Properties predicted by machine learning for known or invented materials (not simulated directly):

[ML-DFT-r2SCAN] Ba4Mn7Al2Ga7 (P42nm): bulk modulus K = 44.1 GPa
[ML-r2SCAN+U] Zn2Fe(VO4)2 (P-1), at 300 K: lattice thermal conductivity κ_pure of isotopically pure material = 3.4 W/m-K
[ML-DFT-r2SCAN] (100) Y4RhIn surface (F-43m): surface formation energy = 1.19 J m⁻²
[ML-r2SCAN+rVV10] NdPO4(001) [P21/c]/Cu2ZnSiS4(010) [Pmn21] interface (remark: this method failed a lab check): ideal work of separation (W_sep) = 0.57 J m⁻²
[ML-DFT-r2SCAN] MgCu2 on β-Ga2O3(001): γ_int = -1.50 J m⁻²
[ML-r2SCAN with HSE06 band edges] RuIn3 (P42/mnm), interstitial H (remark: further charges may be stable): (1+/0) defect level above the top of the valence band = 0.54 eV
[ML-r2SCAN+rVV10] (123) Sc2BiN surface (Imma): surface formation energy = 0.93 J m⁻²
[an ML model of a learned potential] amorphous Ta0.63Ge0.37O2.315: ρ_mass = 5.39 g/cm3